| Formula | Symmetry | System | Theory | Specific surface energy [J/m²] |
|---|---|---|---|---|
| tetragonal MgTiZn<sub>6</sub> | P4/mmm | (111) surface plane | ML-r2SCAN | 1.23 |
| BaSO4 | Pnma | (100) surface | ML-r2SCAN | 0.55 |
| orthorhombic Ho<sub>2</sub>Th | Immm | (001) surface plane | ML-r2SCAN | 1.09 |
| rhombohedral O<sub>9</sub>Sc<sub>4</sub>Sr<sub>3</sub> | R3 | (0001) surface plane | ML-r2SCAN | 1.32 |
| orthorhombic Nd<sub>2</sub>Se<sub>3</sub> | Fddd | (001) surface plane | ML-r2SCAN+rVV10 | 0.59 |
| hexagonal C<sub>2</sub>NbTi | P6<sub>3</sub>/mmc | (11-28) surface plane | ML-r2SCAN | 2.62 |
| tetragonal C<sub>4</sub>IrLa<sub>3</sub> | I-42m | (101) surface plane | ML-r2SCAN+rVV10 | 1.24 |
| Ni3Tl2 | P63/mmc | (0001) surface | ML-r2SCAN | 0.46 |
| monoclinic AgAl<sub>3</sub>Y<sub>3</sub> | C2/m | (31-2) surface plane | ML-r2SCAN | 1.21 |
| monoclinic K<sub>3</sub>Mg<sub>2</sub>N<sub>9</sub>Ti<sub>4</sub> | C2/m | (001) surface plane | ML-r2SCAN | 0.42 |
| hexagonal Ge<sub>3</sub>NNb<sub>5</sub> | P6<sub>3</sub>/mcm | (11-22) surface plane | ML-r2SCAN | 1.87 |
| Zr2Pd | I4/mmm | (211) surface | ML-r2SCAN+rVV10 | 2.08 |
| triclinic ordered Cs<sub>2</sub>Te<sub>1.5</sub>Se<sub>1.5</sub> | P1 | (1-10) surface plane | ML-r2SCAN+rVV10 | 0.27 |
| monoclinic BrI<sub>2</sub>NbO | C2/m | (40-1) surface plane | ML-r2SCAN+rVV10 | 0.14 |
| tetragonal Nb<sub>7</sub>Ti | P4/mmm | (113) surface plane | ML-r2SCAN | 2.31 |
| tetragonal AcHg<sub>3</sub> | I4/mmm | (101) surface plane | ML-r2SCAN | 0.62 |